crystal; symmetry; method; electrical resistivity times electron MFP [×10⁻¹⁶ Ω m²]
Fe2Ni5Pt2; C2/m; ML-r²SCAN; 10.5
Sc4Pd5Zn; P4/mmm; ML-r²SCAN; 10.7
Pt2SeCl; C2/m; ML-r²SCAN; 32.3
La3Rh3Ga8; Pc; ML-r²SCAN; 27.4
Sr4Mn3CoSi4; P1; ML-r²SCAN; 79
Sr3Zn2Ge2; C2/m; ML-r²SCAN; 29.9
Fe64AgSi63; Pm-3m; ML-r²SCAN; 41.6
BaCu5In2; Immm; ML-r²SCAN; 13.5